Properties predicted by machine learning for known or invented materials (not simulated directly).

* RhGa3Sc4(100) (space group P2/m, no. 10): ML-DFT (r2SCAN) surface energy 1.33 J/m²
* a-Fe68B21Hf7Co4: ML-DFT (r2SCAN) (remark: a learned potential made the glass; the modulus is about 15% above a fully relaxed glass's) tensile modulus 170 GPa
* Pt2SiS4 (space group P2_1/c, no. 14): ML-r2SCAN and r2SCAN+rVV10 high-frequency dielectric constant ε_∞ 7.74
* largely disordered Ca3Mo gate electrode on a-Al2O3, with 7 interfacial O atoms per nm²: ML-DFT (r2SCAN) (remark: a learned potential made the glass) unrelaxed W_ad 2.53 J/m²